Surrogate-model predictions for possibly hypothetical materials.

We ran ML-r²SCAN+rVV10 with HSE06 band edges on BaMgF₄(010) on monoclinic Ga₂O₃(100) and found that its Ev(BaMgF₄) - Ev(Ga₂O₃) is -2.61 eV.
We ran ML-r²SCAN+rVV10 with HSE06 band edges on AgSbF₆(110) on CaPtF₆(01-12) and found that its Ev(AgSbF₆) - Ev(CaPtF₆) is 0.77 eV.
We ran ML-r²SCAN+rVV10 with HSE06 band edges on BeF₂(10-10) on MnF₂(101) and found that its Ev(BeF₂) - Ev(MnF₂) is -4.16 eV.
We ran ML-r²SCAN+rVV10 with HSE06 band edges on P63mc ZnO(11-20) on P21/c LaTaO4(100) and found that its Ev(ZnO) - Ev(LaTaO₄) is 0.92 eV.